Estimates, from a fitted model

Columns: ML-estimated a-axis lattice constant [nm]; ML-estimated polycrystalline Young's modulus [GPa]; ML-estimated ΔH_f [eV/atom]
CrRhF<sub>6</sub> [R-3]: 0.490 85 -2.32
GdMo<sub>2</sub> [Fd-3m]: 0.78 121 0.02
TiS4 [P4/mcc]: 0.84 38.7 -0.93
BiTl<sub>1.3</sub>In<sub>0.7</sub>O<sub>5</sub>H [P3<sub>1</sub>]: 0.76 81 -1.17
Ce<sub>0.1</sub>La<sub>0.9</sub> [Fm-3m]: 0.84 36.2 -0.05
Ga<sub>2</sub>Mg<sub>4</sub>ZnTe<sub>8</sub> [F-43m]: 0.80 40.7 -0.76
LaCu<sub>3</sub>S<sub>4</sub> [Pm-3n]: 0.582 76 -0.95
Mn<sub>2</sub>NbSi [Fm-3m]: 0.610 280 -0.44
Gd2Sn3Ni [P-62c]: 0.73 102 -0.73
GdAgSn [P-62m]: 0.586 100 -0.60
Ba<sub>2</sub>Cd<sub>2</sub>Ni(SeO)<sub>2</sub> [I4/mmm]: 0.422 79 -1.63
V4BaN3 [Fm-3m]: 0.483 222 -1.00
LiMgAlF<sub>6</sub> [P321]: 0.552 117 -3.79
LuAg [Fm-3m]: 0.382 90 -0.28
PrIr2B2C [I4/mmm]: 0.380 206 -0.58
DyZn<sub>4</sub>FeO<sub>7</sub> [P6<sub>3</sub>/mmc]: 0.427 141 -2.20